Estimated by a model fitted to DFT

molybdenite (MoS$_2$) [P6$_3$/mmc], defect pair of Mo-site Sr and Mo-site Zr (Sr$_{Mo}$–Zr$_{Mo}$) by estimated hybrid DFT (HSE06) -> binding energy (positive if they attract) (Sr_Mo(-1) + Zr_Mo(-2) → Sr_Mo–Zr_Mo(-3)) -0.37 eV
rutile GeO$_2$ [P4$_2$/mnm], defect pair of Ge-site Al and Ge-site Be (Al$_{Ge}$–Be$_{Ge}$) by ML-hybrid DFT (HSE06) -> binding energy (positive if they attract) (Al_Ge(0) + Be_Ge(+1) → Al_Ge–Be_Ge(+1)) 0.88 eV
β-Si$_3$N$_4$, defect pair of N-site I and Si-site Mn (I$_{N}$–Mn$_{Si}$) by ML-hybrid DFT (HSE06) -> binding energy (positive if they attract) (I_N(+1) + Mn_Si(-2) → I_N–Mn_Si(-1)) 2.63 eV
alpha-Al$_2$O$_3$ [R-3c], defect pair of Al-site Na and O-site S (Na$_{Al}$–S$_{O}$) by estimated hybrid DFT (HSE06) -> binding energy (positive if they attract) (Na_Al(-2) + S_O(+2) → Na_Al–S_O(0)) 2.87 eV
InGaZnO$_4$ [P2/m], defect pair of Zn-site Ge and the Zn self-interstitial (Ge$_{Zn}$–Zn$_{i}$), an ordered alloy by estimated hybrid DFT (HSE06) -> binding energy (positive if they attract) (Ge_Zn(+2) + Zn_i(0) → Ge_Zn–Zn_i(+2)) 0.28 eV
zinc blende GaAs [F-43m], defect pair of Ga-site Cu and interstitial Be (Cu$_{Ga}$–Be$_{i}$) by ML-hybrid DFT (HSE06) -> binding energy (positive if they attract) (Cu_Ga(-2) + Be_i(+2) → Cu_Ga–Be_i(0)) 1.89 eV
α-GaN, defect pair of Ga-site Hf and Ga-site In (Hf$_{Ga}$–In$_{Ga}$) by ML-estimated hybrid DFT (HSE06) -> binding energy (positive if they attract) (Hf_Ga(+1) + In_Ga(0) → Hf_Ga–In_Ga(+1)) 0.02 eV
cuprite (Cu$_2$O), defect pair of Cu-site Be and O-site F (Be$_{Cu}$–F$_{O}$) by ML-predicted hybrid DFT (HSE06) -> binding energy (positive if they attract) (Be_Cu(+1) + F_O(-1) → Be_Cu–F_O(0)) 1.1 eV
rhombohedral LaAlO$_3$, defect pair of Al-site Be and an Al vacancy (Be$_{Al}$–V$_{Al}$) by estimated hybrid DFT (HSE06) -> binding energy (positive if they attract) (Be_Al(-1) + v_Al(-2) → Be_Al–v_Al(-3)) 0.19 eV
h-BN [P63/mmc], Br on N's site next to a vacancy of N by ML-estimated hybrid DFT (HSE06) -> binding energy (positive if they attract) (Fermi level at the valence band's top) -1.28 eV
monoclinic HfO$_2$, defect pair of Hf-site Fe and O-site Se (Fe$_{Hf}$–Se$_{O}$) by ML-predicted hybrid DFT (HSE06) -> binding energy (positive if they attract) (between neutral defects) 1.89 eV
zinc blende SiGe [F-43m], defect pair of Si-site Lu and Si-site Pt (Lu$_{Si}$–Pt$_{Si}$), an ordered alloy by estimated hybrid DFT (HSE06) -> binding energy (positive if they attract) (Lu_Si(-1) + Pt_Si(0) → Lu_Si–Pt_Si(-1)) 0.23 eV